Task: estimate the ML-DFT (r2SCAN) result for Cr1 O64 Si31 (space group C2).
Answer: estimated bandgap energy 2.1 eV

Task: estimate the ML-r2SCAN with HSE06 band edges result for a HfRh₃/Ga₂AsSb(001) Schottky contact (remark: this method failed a lab check).
Answer: barrier height ΦBn 0.2 eV

Task: estimate the ML-r2SCAN+rVV10 result for La2 Pb1 Te4 (space group C2/m).
Answer: shear modulus G 14 GPa

Task: estimate the ML-HSE06 + spin-orbit coupling result for the junction between CdMgSe (Cd fraction 0.25) and InGaAs (In fraction 0.3125) on a (001) InP substrate (remark: this method failed a lab check).
Answer: conduction band lineup (In₀.₃₁₂₅Ga₀.₆₈₇₅As measured from Cd₀.₂₅Mg₀.₇₅Se) -0.7 eV

Q: What does ML-r2SCAN+rVV10 give for a neutral missing Zr atom in As1 Nb1 Zr5 (space group Cmcm) (Zr-rich)?
A: The formation enthalpy is 2.6 eV.

Q: What does ML-r2SCAN+rVV10 with HSE06 band edges give for an As atom occupying an O lattice site in Bi2 O21 S6 (space group P1̄) (remark: further charges may be stable)?
A: The (0/−1) level relative to the valence band maximum is 3.2 eV.

Task: estimate the ML-r2SCAN+rVV10 with HSE06 band edges result for face-centered cubic Au(111)/tetragonal BaSrTi₂O₆(110) [perovskite (100)] (remark: this method failed a lab check).
Answer: barrier height ΦBn 0.5 eV

Q: What does ML-DFT (r2SCAN) give for B2 Cu1 Ir5 Mg2 (space group P4/mbm)?
A: The bulk modulus B is 232 GPa.

Q: What does ML-DFT (r2SCAN) give for Cu1 Ru1 Tb2(110) (space group F4̄3m)?
A: The γ_surf is 1.2 J/m².

Task: estimate the ML-r2SCAN with HSE06 band edges result for a Rh₂P/BAs(001) Schottky contact (remark: this method failed a lab check).
Answer: barrier height ΦBn 1.4 eV

Q: What does ML-DFT (r2SCAN) give for a Ru₂Si/BeTe(001) Schottky contact?
A: The interface energy E_int is 1.4 J/m².

Q: What does ML-DFT (r2SCAN) give for ZrTi2Ni4Sb4 (space group Pm)?
A: The estimated bandgap energy is 0.0 eV.